Estimates for ideal, clean interfaces

Formula  Method  Remark  W_sep [J/m2]
orthorhombic NbB (010)/orthorhombic Ru₅Si₃ (110) junction  ML-estimated r2SCAN+rVV10  -  4.98
orthorhombic Ti₃B₄ (001)/cubic CeO₂ (110) junction  ML-estimated r2SCAN+rVV10  this method failed a lab check: work of separation  2.82
C15 NdMg₂ (110)/rhombohedral NaInSe₂ (10-14) junction  ML-estimated r2SCAN+rVV10  this method failed a lab check: work of separation  1.6
Fdd2 Y3Ge5(001) on P63/mmc WSe2(0001)  ML-estimated r2SCAN+rVV10  this method failed a lab check: work of separation  0.36
rhombohedral NiS (11-20)/cubic YPt₃ (111) junction  ML-estimated r2SCAN+rVV10  -  2.13
paraelectric BaAl₂O₄ (10-10)/α-B₆O (0001) junction  ML-estimated r2SCAN+rVV10  -  1.97
hexagonal Hf₅Ge₃ (10-10)/cubic V₃Ge (100) junction  ML-estimated r2SCAN+rVV10  -  4.06
AlB2-type YSi₂ (10-10)/ilmenite-type CaSnO₃ (10-14) junction  ML-estimated r2SCAN+rVV10  this method failed a lab check: work of separation  1.37
cubic FeCo (110)/cubic V₃Sn (100) junction  ML-estimated r2SCAN+rVV10  -  4.01
Pm-3m NbO(100) on P4mm BaTiO3(110)  ML-estimated r2SCAN+rVV10  this method failed a lab check: work of separation  1.82
Fm-3m HgF2(111) on Pnma BaCO3(100)  ML-estimated r2SCAN+rVV10  -  0.83
orthorhombic ScGe (010)/α-SrTa₂O₆ (001) junction  ML-estimated r2SCAN+rVV10  this method failed a lab check: work of separation  1.35